Neural-network predictions for possibly hypothetical materials.

Calculations on the bismuth zirconium telluride BiZr3Te2 [P-62m] with ML-GGA-PBEsol yield a heat of formation of -0.75 eV/atom.
Calculations on YGeTe3 [P21/m] with ML-r²SCANh yield a heat of formation of -0.83 eV/atom.